| Formula | Theory | Remark | Electron barrier [eV] |
|---|---|---|---|
| GaN(000-1) with a ZrNi2Si2 overlayer | ML-r2SCAN with HSE06 band edges | this method failed a lab check | 0.2 |
| MgPd on Si(111), with segregated Sn | ML-r2SCAN with HSE06 band edges | this method failed a lab check | 0.5 |
| c-BN(110) with an Y5Si3 overlayer | ML-r2SCAN with HSE06 band edges | this method failed a lab check | 2.5 |
| Zr5Si3 on AlGaN2(10-10) | ML-r2SCAN with HSE06 band edges | this method failed a lab check | 1.6 |
| Ti3SiC2 on SiGe(001) | ML-r2SCAN with HSE06 band edges | this method failed a lab check | 0.6 |
| ZnS(110) with a RhTe2 overlayer | ML-r2SCAN with HSE06 band edges | this method failed a lab check | 2.0 |
| NbPtSi on Si(111), with segregated Be | ML-r2SCAN with HSE06 band edges | this method failed a lab check | 0.6 |
| Ge(110) with a VAu2 overlayer | ML-r2SCAN with HSE06 band edges | this method failed a lab check | 0.6 |
| RhSn2 on GaAs(110) | ML-r2SCAN with HSE06 band edges | this method failed a lab check | 0.7 |
| AlGaN2(0001) with a ZrIr3 overlayer | ML-r2SCAN with HSE06 band edges | this method failed a lab check | 2.0 |
| CdS(000-1) with an YCu2 overlayer | ML-r2SCAN with HSE06 band edges | this method failed a lab check | 0.1 |
| diamond(111) with a Mo2B overlayer | ML-r2SCAN with HSE06 band edges | this method failed a lab check | 4.2 |